Note: every value here is a machine-learned estimate of the named method's result; none was calculated or measured. Some random noise has been added.

[ML-r2SCAN] The interface segregation energy (lowest-energy interface site minus semiconductor bulk site) for the Sb_Si substitutional defect at the interface between Y2Au and Si(110) (remark: an idealized interface) is -1.7 eV.
ML-r2SCAN predicts the interfacial segregation energy for substitutional N where Gd5Si3 (relaxed from COD 1533596) meets Ge(111) (remark: an idealized interface) to be -4.5 eV.
With the ML-r2SCAN functional, the relaxed separation work for the Ir(111)/Pt-ended PtCoO2(0001) (delafossite structure) boundary decorated with 12.5 S atoms per square nanometre (remark: not checked against measurements) works out to 1.33 J/m².
We report the ML-HSE06 defect binding energy (pair and separate parts all uncharged, positive means bound) for one Hf atom in an interstitial position as a nearest neighbour of Mn on the Al sublattice in Al2O3 (R-3c) as about 4.47 eV.
